Rough figures, taken from calculations and perturbed at random

We ran approximate HSE06 on a complex of silicon on the gallium site and an extra, interstitial fluorine atom in wurtzite GaN (remark: F_i can rearrange into a lower defect) and found that its binding energy associated with Si_Ga(+1) + F_i(-1) → Si_Ga–F_i(0) is 0.41 eV. We ran approximate r2SCAN on Ta_i, q = +5 in YF3 (space group Pnma) (orthorhombic) (remark: The lowest form's or the saddle's largest moves, in the smaller cell and then in HSE06, add up to over 0.8 Å, so HSE06's value is less sure) and found that its migration energy (along [0 1 0]) is 1.47 eV. We ran approximate HSE06 on the N-on-O substitution directly beside N on the O sublattice in periclase (MgO) and found that its binding energy (positive if they attract) (Fermi level at mid-gap) is -0.37 eV. When C_int, q = +4 in GeO2 (α-quartz) is calculated with approximate r2SCAN (remark: r2SCAN's barrier changed by +0.40 eV from the smaller supercell to the larger, so it may not be converged in the cell's size; In r2SCAN a form with the displaced host atom further from the guest, or the host further rearranged, lies up to 0.3 eV below the lowest compact form), the migration energy (in all three dimensions) is 1.08 eV. We ran approximate HSE06 on vacancy-mediated Cu diffusion in ZnTe (space group F-43m) (zinc-blende, on Zn's site, paired with a vacancy of Zn, charge -3) (remark: The guest and the vacancy have formal charges of one sign, so they may repel, and be kept together only by the definition) and found that its migration enthalpy (in all three dimensions) is 1.78 eV. We ran approximate r2SCAN on interstitially diffusing Ga in charge state +3 in fluorite CaF2 (remark: r2SCAN's barrier changed by -0.60 eV from the smaller supercell to the larger, so it may not be converged in the cell's size) and found that its long-range migration barrier (in all three dimensions) is 1.71 eV. When vacancy-mediated cadmium diffusion in ZnO (space group P63mc) (wurtzite, on Zn's site, paired with a vacancy of Zn, charge -2) is calculated with approximate HSE06, the migration barrier (in all three dimensions) is 1.21 eV. We ran approximate HSE06 on substitutional Si on the As site as a nearest neighbour of Si occupying one As site in cubic GaAs and found that its transition level above valence band (-1/-2) is -0.2 eV. We ran approximate HSE06 on phosphorus replacing a carbon atom beside chlorine replacing a carbon atom in 4H-SiC and found that its thermodynamic +1/0 level above the valence band is 2.78 eV. When Mg substituting for Si adjacent to a vacancy on the O sublattice in α-quartz SiO2 is calculated with approximate HSE06, the transition level for -1/-2 relative to the VBM is 5.35 eV. We ran approximate HSE06 on a nearest-neighbor pair of substitutional C on the N sublattice and Al in place of one Si atom in β-Si3N4 and found that its binding energy (positive if they attract) (Al_Si(-1) + C_N(+1) → Al_Si–C_N(0)) is 0.83 eV. We ran approximate HSE06 on the Ti_Hf substitutional defect immediately neighbouring the B-on-Si substitution in HfSiO4 (space group I41/amd) and found that its binding energy for B_Si(0) + Ti_Hf(0) → B_Si–Ti_Hf(0) is 0.14 eV. We ran approximate HSE06 on the interstitial P atom carrying total charge +5 in Al2O3 (θ-phase) (remark: r2SCAN's barrier changed by +0.41 eV from the smaller supercell to the larger, so it may not be converged in the cell's size; In r2SCAN a form with the displaced host atom further from the guest, or the host further rearranged, lies up to 0.6 eV below the lowest compact form) and found that its long-range migration barrier (along [0 1 0]) is 2.47 eV. We ran approximate r2SCAN on Pt migration by the interstitial mechanism in La2O3 (space group P-3m1) (hexagonal, charge +2) and found that its migration barrier (within the (0 0 1) plane) is 2 eV. We ran approximate HSE06 on a single O atom replacing P paired with a vacancy on the In sublattice at nearest-neighbour distance in zinc-blende InP (space group F-43m) (remark: O_P–v_In(+2) can rearrange into a lower defect; O_P–v_In can rearrange into a lower defect; the host may rearrange around O_P–v_In(+2); v_In(0) can rearrange into a lower defect; the host may rearrange around v_In(0); v_In can rearrange into a lower defect) and found that its binding energy (positive if they attract) (O_P(+1) + v_In(0) + h⁺ → O_P–v_In(+2)) is 0.92 eV. We ran approximate HSE06 on the first-neighbour pair formed by the Sn_Si substitutional defect and an empty Si lattice site in silicon and found that its -1/-2 charge-state transition energy above the VBM is 0.57 eV.